Estimates, from a fitted model

ML-estimated bulk modulus [GPa]:
NbB1.57Ni0.4 270
Ti3SiSn2 120
Co19Mn 180
Mn2Si0.96Ge0.04Se4 47
Nb0.98Ti0.02FeSb 160
SmCeTe3 (Pnma) 53
WPbO3 150
Au4S 77
MnP2 140
AgZr4Ba2 38
Fe3Sb2S4Br4 21
Fe2Al10La (Cmcm) 100
Ir3Ho 210
Fe23Ca6 90
Mg2LuO4 150
CeH4C9S7 14